Q: What does ML-DFT (r2SCAN) give for amorphous Ge58Fe42 oxide (remark: a learned potential made the glass)?
A: The static dielectric constant ε0 is 8.6.

Task: estimate the ML-DFT (r2SCAN) result for amorphous Hf0.38P0.31Zr0.25La0.06O2.125 (remark: a learned potential made the glass).
Answer: static dielectric constant ε0 13.4

Task: estimate the ML-DFT (r2SCAN) result for amorphous Ba48La35Si17 oxide (remark: a learned potential made the glass).
Answer: static dielectric constant ε0 18.0

Task: estimate the ML-DFT (r2SCAN) result for amorphous La0.67Hf0.25Ga0.08O1.625 (remark: a learned potential made the glass).
Answer: static dielectric constant ε0 23.5

Q: What does ML-DFT (r2SCAN) give for amorphous Si27S10Te63 (remark: a learned potential made the glass)?
A: The static dielectric constant ε0 is 11.0.

Q: What does ML-DFT (r2SCAN) give for amorphous PBOxNy (P:B = 91:9, O:N = 82:18) (remark: a learned potential made the glass)?
A: The static dielectric constant ε0 is 5.07.

Task: estimate the ML-DFT (r2SCAN) result for amorphous AlScSiOxNy (Al:Sc:Si = 75:18:7, O:N = 62:38) (remark: a learned potential made the glass).
Answer: static dielectric constant ε0 11.2

Q: What does ML-DFT (r2SCAN) give for amorphous As12Ge25Se56Te7 (remark: a learned potential made the glass)?
A: The static dielectric constant ε0 is 10.1.

Task: estimate the ML-DFT (r2SCAN) result for amorphous Ti0.65Nb0.3W0.05O2.2 (remark: a learned potential made the glass).
Answer: static dielectric constant ε0 28.3

Task: estimate the ML-DFT (r2SCAN) result for amorphous N16S25Sb43Te16 (remark: a learned potential made the glass).
Answer: static dielectric constant ε0 33.4

Q: What does ML-DFT (r2SCAN) give for amorphous As72Mo28 oxide (remark: a learned potential made the glass)?
A: The static dielectric constant ε0 is 10.2.

Task: estimate the ML-DFT (r2SCAN) result for amorphous AlHfOxNy (Al:Hf = 83:17, O:N = 80:20) (remark: a learned potential made the glass).
Answer: static dielectric constant ε0 11.0

Q: What does ML-DFT (r2SCAN) give for amorphous Ge26Nb9Se34Te31 (remark: a learned potential made the glass)?
A: The static dielectric constant ε0 is 16.6.

Q: What does ML-DFT (r2SCAN) give for amorphous Hf35Se27Te38 (remark: a learned potential made the glass)?
A: The static dielectric constant ε0 is 19.4.

Task: estimate the ML-DFT (r2SCAN) result for amorphous HfScOxNy (Hf:Sc = 79:21, O:N = 53:47) (remark: a learned potential made the glass).
Answer: static dielectric constant ε0 24.5

Q: What does ML-DFT (r2SCAN) give for amorphous Si0.68Al0.18Zr0.14O1.91 (remark: a learned potential made the glass)?
A: The static dielectric constant ε0 is 5.55.